Estimates, from a fitted model

# ML-estimated compression modulus [GPa]; ML-estimated total thermal conductivity [W m⁻¹ K⁻¹]; ML-estimated Young's modulus [GPa]; ML-estimated characteristic Debye temperature [K]
Zr₀.₄₆Ru₀.₅₄O₂: 230, 6.8, 233, 534
Lu2Ir1.8Rh0.2O7: 202, 3.84, 191, 348
Cs₂HoAlS₄: 24.6, 0.86, 32.2, 185
Ru₂H: 282, 38.7, 281, 473
Hf₀.₀₃Ti₀.₉₇C₀.₉₁: 240, 37.4, 451, 894
Ca₃Yb₄Ni₄: 43.3, 11.0, 45.9, 194
Ta₀.₀₆W₀.₉₄B: 364, 38.6, 531, 551
ReAgAsFe: 161, 7.7, 142, 255